Output of a DFT surrogate for real and hypothetical materials (not simulated directly).

[ML-r2SCAN+rVV10] C6H8CdI2N2 in P21/m: B_0 = 12.0 GPa
[ML-HSE06 on a learned potential's paths] Pb3InTe4 in Fm-3m, In migration by the vacancy mechanism, path: the easiest: barrier height for migration = 1.36 eV
[ML-r2SCAN+rVV10] ordered In0.125Al0.875Sb in Pmn21: formation energy = -0.22 eV per atom
[ML-r2SCAN+rVV10, without spin-orbit coupling, averaged at 300 K, over all directions] MgNaRb5Te4 in Cmcm: mean hole effective mass m_h* = 3.8 m_e
[ML-r2SCAN+rVV10] Ag(001)–Al-terminated LiAlO2(101) (γ-LiAlO2 type) interface (remark: this method failed a lab check): interfacial work of separation = 0.97 J m⁻²
[ML-DD-RSH-CAM] N3NiSi2 in Cmc21, S atom occupying a N lattice site (remark: further charges may be stable): ε(0/-) − E_v = 3.06 eV
[ML-r2SCAN+rVV10] C8H4Cl2N2 in R3: CBM effective mass = 4.7 m_e
[ML-r2SCAN+rVV10 with HSE06 band edges] single-layer PbI2 on a VSe2 electrode (remark: this method failed a lab check): n-type barrier height = 0.95 eV
[ML-DFT (r2SCAN)] VCoSi/3C-SiC(110) metal-semiconductor junction: interface energy per unit area = 2.88 J m⁻²
[ML-r2SCAN+rVV10 with HSE06 band edges] P-3m1 Mg3Sb2(0001) on I41/a SrMoO4(001): VBO (Mg3Sb2 relative to SrMoO4) = 4.89 eV
[ML-r2SCAN+rVV10] Sb(0001) on SrF2(110) (fluorite structure) (remark: this method failed a lab check): interfacial work of separation = 0.23 J m⁻²
[ML-DFT (r2SCAN)] Al3In2Pd15Zn4 in Immm: predicted E_gap = 0.00 eV
[ML-DFT (r2SCAN)] Ga2ScSrZn2 in P-3m1, (0001) surface plane: E_surf = 1.00 J m⁻²
[ML-DFT (r2SCAN)] RbSi9Ti10 in Pmm2, (111) surface plane: E_surf = 1.28 J m⁻²
[ML-r2SCAN+rVV10 with HSE06 band edges] Cs3Ce2AcSe6 in C2/m, Se vacancy, in the growth that favours it most (remark: further charges may be stable): formation energy with the Fermi level at midgap = 0.77 eV
[ML-hybrid DFT (HSE06)] AgBa8Mg2 in C2/m: predicted E_gap = 0.00 eV